Machine-learning estimates, not calculations

Calculations on rhombohedral Ti₈C₅(011̄2)/cubic CaSe(100) with ML-r²SCAN+rVV10 (remark: this method failed a lab check: work of separation) yield an ideal work of separation (W_sep) of 1 J/m2.
With ML-r²SCAN+rVV10, we obtain for hexagonal Zr(101̄0)/trigonal Ag₂F(011̄1) an ideal work of separation (W_sep) of 3.5 J/m2.
With ML-r²SCAN+rVV10, we obtain for cubic TiC(100)/B1 KI(100) (remark: this method failed a lab check: work of separation) an ideal work of separation (W_sep) of 0.3 J/m2.
Calculations on Pmn21 WTe2(001) on I-42d CuGaS2(101) with ML-r²SCAN+rVV10 (remark: this method failed a lab check: work of separation) yield an ideal work of separation (W_sep) of 0.3 J/m2.
With ML-r²SCAN+rVV10, we obtain for P21/m TaSe3(001) on Pm-3m CoGa(110) an ideal work of separation (W_sep) of 1.1 J/m2.
Calculations on cubic PbTiO₃(100)/kesterite-type Cu₂ZnSnS₄(100) with ML-r²SCAN+rVV10 yield an ideal work of separation (W_sep) of 0.5 J/m2.
With ML-r²SCAN+rVV10, we obtain for cubic NiAl(110)/cubic LaPt₂(110) an ideal work of separation (W_sep) of 3 J/m2.
Calculations on Pm-3m Ni3Si(100) on Pnnm CrB4(100) with ML-r²SCAN+rVV10 yield an ideal work of separation (W_sep) of 5.6 J/m2.
Calculations on Pm-3m PrCd(100) on Fd-3m LuRh2(111) with ML-r²SCAN+rVV10 yield an ideal work of separation (W_sep) of 3.7 J/m2.
Calculations on cubic Ca(100)/α-Ta(110) with ML-r²SCAN+rVV10 yield an ideal work of separation (W_sep) of 1.9 J/m2.
With ML-r²SCAN+rVV10, we obtain for rhombohedral Bi(011̄2)/bct In(110) an ideal work of separation (W_sep) of 0.9 J/m2.
With ML-r²SCAN+rVV10, we obtain for orthorhombic TlF(100)/chalcopyrite CuBS₂(101) an ideal work of separation (W_sep) of 0.4 J/m2.
Calculations on B2 HoHg(100)/rhombohedral PdCoO₂(0001) with ML-r²SCAN+rVV10 yield an ideal work of separation (W_sep) of 5.5 J/m2.
With ML-r²SCAN+rVV10, we obtain for P4/mbm Ta3B2(110) on Pm-3m TiRe(100) an ideal work of separation (W_sep) of 5.9 J/m2.
With ML-r²SCAN+rVV10, we obtain for orthorhombic ZnSiN₂(010)/wurtzite-derived Zn₂PN₃(100) an ideal work of separation (W_sep) of 3.7 J/m2.
Calculations on face-centered cubic Pt(100)/hexagonal Na₃P(101̄0) with ML-r²SCAN+rVV10 (remark: this method failed a lab check: work of separation) yield an ideal work of separation (W_sep) of 2 J/m2.